Output of a DFT surrogate for possibly hypothetical materials (not first-principles results):

ML-HSE run on Si₀.₂₄As₀.₀₈Te₀.₆₈ glass (remark: a learned potential made the glass) finished: predicted band gap excluding tail states = 1.63 eV
ML-r2SCAN+D3 run on glassy Te53As30Ge17 (remark: a learned potential made the glass) finished: predicted band gap excluding tail states = 1.02 eV
ML-r2SCAN+D3 run on amorphous As26Ga23S51 (remark: a learned potential made the glass) finished: predicted band gap excluding tail states = 1.85 eV
ML-HSE run on Si₀.₁₇Te₀.₁₄Se₀.₆₉ glass (remark: a learned potential made the glass) finished: predicted band gap excluding tail states = 2.12 eV
ML-HSE run on amorphous Si57Al43 oxynitride with 10% N (remark: a learned potential made the glass) finished: predicted bandgap with tail states = 4.93 eV
ML-HSE run on amorphous Al62Sc22Si16 oxide (remark: a learned potential made the glass) finished: predicted bandgap with tail states = 5.47 eV
ML-r²SCAN run on amorphous Mg73Si27 oxide (remark: a learned potential made the glass) finished: predicted bandgap with tail states = 3.91 eV
ML-HSE run on SiTaSrOxNy glass (Si:Ta:Sr = 81:15:4, O:N = 61:39) (remark: a learned potential made the glass) finished: predicted bandgap with tail states = 3.37 eV